Estimated by a model fitted to DFT

When a Mo–Ni defect pair (MoHf–NiHf) in baddeleyite-type HfO$_{2}$ is calculated with ML-HSE06 (remark: shallow levels aren't counted), the (-3/-4) CTL above the VBM is 5.26 eV.